Estimates for ideal, clean interfaces

We ran ML-predicted r2SCAN+rVV10 on a film of SrAg5(10-10) on Ni2In3(0001) and found that its work of separation is 1.89 J/m². We ran ML-predicted r2SCAN+rVV10 on a film of K2SnCl6(110) on BaZnF4(010) and found that its work of separation is 0.21 J/m². When Fm-3m PaAs(100) on Pm-3m HoRh(111) is calculated with ML-predicted r2SCAN+rVV10, the work of separation is 3.01 J/m². When a film of TiC(100) on CuSe2(101) is calculated with ML-predicted r2SCAN+rVV10, the work of separation is 1.11 J/m².